| formula | space group | method | mean electron effective mass [electron masses] |
|---|---|---|---|
| orthorhombic rubidium lithium lanthanum oxide (RbLiLa2O4) | Cmcm | ML-r²SCAN | 0.92 |
| ZnV2Si21O48 | C2 | ML-r2SCAN+rVV10 | 42 |
| cubic niobium manganese iron silicide (NbMnFeSi) | F-43m | ML-r²SCAN | 0.44 |
| orthorhombic strontium copper telluride (SrCu2Te2) | Pnma | ML-r2SCAN+rVV10 | 0.46 |
| orthorhombic silver metaphosphate (AgPO3) | Pnma | ML-r²SCAN | 0.54 |
| rhombohedral P3O6F3 | R3m | ML-r2SCAN+rVV10 | 0.62 |
| triclinic RbLaHP3O10 | P-1 | ML-r²SCAN | 26.6 |
| orthorhombic CuTiO2(TeO3) | Pna21 | ML-r2SCAN+rVV10 | 8.3 |